Estimated by a model fitted to DFT

According to estimated r2SCAN+rVV10, the hexagonal Tc(10-11)/orthorhombic GdAlO3(001) interface (remark: this method failed a lab check: work of separation) has a work of interfacial separation of 2.15 J/m2.
At the estimated r2SCAN+rVV10 level, the cubic RbF(100)/tetragonal LaCuOSe(101) interface shows a work of interfacial separation of 0.66 J/m2.
According to estimated r2SCAN+rVV10, Pm-3m LuMg(100) on Pnma Ir3Si4(100) has a work of interfacial separation of 4.18 J/m2.
At the estimated r2SCAN+rVV10 level, P6/mmm TiB2(10-11) on P63/mcm Ti5Si3(10-10) shows a work of interfacial separation of 4.37 J/m2.